ML estimates (not first-principles results):

Formula; Theory; Remark; Mean bond length [Å]
amorphous In57Sn28Ga15 oxide; ML-r²SCAN+rVV10; a learned potential made the glass; 2.10
non-crystalline Co–C–H (61 at.% Co, 32 at.% C and 7 at.% H, density 2.496 g/cm³); ML-r²SCAN+rVV10; a learned potential made the glass; 2.04
non-crystalline SiPAlBOx (Si:P:Al:B = 32:30:23:15); ML-r²SCAN+rVV10; a learned potential made the glass; 1.60
non-crystalline HfZrTaOx (Hf:Zr:Ta = 69:20:11); ML-r²SCAN+rVV10; a learned potential made the glass; 2.10